- cubic PbMg$_4$TiO$_7$ (space group F$\bar{4}$3m): ML-DFT-r2SCAN compression modulus 138 GPa